Estimated by a model fitted to DFT

rutile GeO2, Mg_Ge substitution beside substitutional Al on the Ge sublattice; ML-estimated HSE06 (remark: shallow levels aren't counted); transition level for -2/-3 relative to the VBM 1.84 eV
wurtzite AlN, Pt interstitial with charge +1; ML-r2SCAN; energy barrier for diffusion (excluding formation) 1.12 eV
C, C-site Cu with an adjacent C vacancy in the 0 charge state, diamond-cubic; ML-estimated r2SCAN; migration energy 6.57 eV
LiTaO3, Co on interstitial sites carrying total charge +1, rhombohedral; surrogate r2SCAN; migration energy 1.24 eV
tungstenite (WS2) [P63/mmc], interstitial Cl atom paired with Si substituting for W at nearest-neighbour distance; estimated HSE06 (remark: shallow levels aren't counted); transition level above valence band (0/-1) 0.18 eV
HfZrO4 [Pc], La on Zr's site next to a vacancy of Hf, an ordered alloy; ML-estimated HSE06; binding energy (positive if they attract) (La_Zr(-1) + v_Hf(-2) → La_Zr–v_Hf(-3)) 0.61 eV
La2O3 [P-3m1], diffusion of interstitial vanadium, hexagonal, q=0; ML-estimated r2SCAN; migration barrier 1.37 eV
Y2O3, Te_O–V_O complex with charge 0, bixbyite; ML-estimated r2SCAN; hopping barrier for long-range diffusion 3.01 eV